Calculated results with some random noise added

Within approximate HSE06, diffusion of interstitial W in hafnia (Pca2_1) (polar orthorhombic, q = +2) is found to have a migration energy along [1 0 0] of 3.36 eV.

Diffusion of interstitial Cl in tungsten diselenide (P6_3/mmc) (bulk 2H, q = -1) was studied in approximate r2SCAN (remark: r2SCAN's barrier changed by -0.29 eV from the smaller supercell to the larger, so it may not be converged in the cell's size), where its migration barrier within the (0 0 1) plane equals 1.79 eV.

Within approximate r2SCAN, diffusion of interstitial As in yttrium aluminum garnet (Ia-3d) (garnet, q = +3) is found to have a migration energy along [1 1 1] of 1.03 eV.

Diffusion of interstitial Hf in zinc(II) oxide (q = +4) was studied in approximate r2SCAN, where its migration barrier within the (0 0 1) plane equals 1.94 eV.

Within approximate HSE06, Va_C-mediated As_C diffusion in carbon (Fd-3m) (diamond-cubic, q = -1) (remark: r2SCAN's barrier changed by -0.77 eV from the smaller supercell to the larger, so it may not be converged in the cell's size) is found to have a 3D migration energy barrier Em of 8.86 eV.

N migration by the interstitial mechanism in SiC (P63mc) (4H, charge -1) was studied in approximate r2SCAN, where its migration barrier within the (0 0 1) plane equals 2.3 eV.

Within approximate r2SCAN, diffusion of interstitial Cr in aluminum nitride (q = 0) (remark: At the highest saddle the closed shell isn't the lowest electronic state; If the spin changes on the way, to 4 unpaired electrons, the barrier in r2SCAN could be as low as 1.31 eV; If the spin changes on the way, to 4 unpaired electrons, the barrier in HSE06 could be as low as 1.23 eV; If the spin changes on the way, to 2 unpaired electrons, the barrier in r2SCAN in the smaller cell could be as low as 1.58 eV) is found to have a migration barrier within the (0 0 1) plane of 3.06 eV.

Within approximate r2SCAN, P migration by the interstitial mechanism in GaN (P63mc) (wurtzite, charge +3) is found to have a migration barrier within the (0 0 1) plane of 0.78 eV.

Diffusion of interstitial Cr in LAO (R-3c) (rhombohedral, q = +2, unpaired electrons: 4) was studied in approximate r2SCAN, where its 3D migration energy barrier Em equals 1.68 eV.

Se migration by the vacancy mechanism in Si (Fd-3m) (diamond-cubic, on Si's site, paired with a vacancy of Si, charge +1, unpaired electrons: 1) was studied in approximate r2SCAN (remark: The lowest form's or the saddle's largest moves, in the smaller cell and then in HSE06, add up to over 0.8 Å, so HSE06's value is less sure), where its 3D migration energy barrier Em equals 1.93 eV.

Within approximate r2SCAN, diffusion of interstitial Sn in germania (P3_121) (α-quartz, q = +2) is found to have a migration energy along [0 0 1] of 0.26 eV.

Va_Ti-mediated Mn_Ti diffusion in titanium monocarbide (Fm-3m) (rock-salt) was studied in approximate r2SCAN (remark: The search reached its limit of time before it had tried every likely hop, so a lower path is likelier than usual; The C atoms round a vacancy of Ti can bond to each other in many ways, of which a search meets only some), where its 3D migration energy barrier Em equals 6.78 eV.